Formula & Space group & System & Method & Remark & Result \\
\hline
Se & Fm-3m & dilute Ge solute & ML-r2SCAN meta-GGA & - & solution energy relative to the elemental solute -0.54 eV \\
Al0.5625Ga0.4375As0.3125Sb0.6875/magnesium sulfide heterojunction grown on AlAs(001) & - & - & ML-HSE06 + SOC & this method failed a lab check & conduction band offset (MgS relative to Al0.5625Ga0.4375As0.3125Sb0.6875) 0.21 eV \\
Pb2Ti3O8 & C2/m & Cl on O's site, in the growth that favours it most & ML-r2SCAN+rVV10 with HSE06 band edges & further charges may be stable & formation energy ΔEf with the Fermi level at the center of the bandgap 0.78 eV \\
PtO2 & #164 & (0001)-oriented surface & ML-r2SCAN+rVV10 & - & VBM depth below vacuum 7.40 eV \\